# Values estimated by a neural network for possibly hypothetical materials (not first-principles results)

| crystal | space group | system | method | remark | result |
|---|---|---|---|---|---|
| junction between In₀.₃₁₂₅Al₀.₆₈₇₅As and In₀.₆₂₅Ga₀.₃₇₅As₀.₃₇₅Sb₀.₆₂₅ grown on InP(001) | - | - | ML-HSE06 with spin–orbit coupling | this method failed a lab check | valence band lineup (In₀.₃₁₂₅Al₀.₆₈₇₅As measured from In₀.₆₂₅Ga₀.₃₇₅As₀.₃₇₅Sb₀.₆₂₅) -1.0 eV |
| Pm-3m KNiF3(100) on F-43m GaAs(110) | - | - | ML-r2SCAN+rVV10 | this method failed a lab check | ideal work of separation (W_sep) 0.6 J m-2 |
| ordered GaSb₀.₅As₀.₅ | P4̄m2 | tungsten on the gallium site (WGa), in the growth that favours it most | ML-r2SCAN+rVV10 with HSE06 band edges | further charges may be stable | formation energy (E_F = E_g/2) 3.0 eV |
| I-4 Ni3P(101) on P-3m1 MgCl2(0001) | - | - | ML-r2SCAN+rVV10 with HSE06 band edges | this method failed a lab check | n-SBH 2.1 eV |